# Properties predicted by machine learning for real and hypothetical materials

| Crystal | Space group | Case | Functional | VBM depth below vacuum [eV] |
|---|---|---|---|---|
| Sr4GeSe5 | R3m, rhombohedral | (12-32)-oriented surface, from the bulk band edges | ML-r²SCAN+rVV10 | 4.49 |
| SrLi2S2 | Pnma, orthorhombic | (1 0 0)-oriented surface, from the bulk band edges | ML-r2SCAN | 4.69 |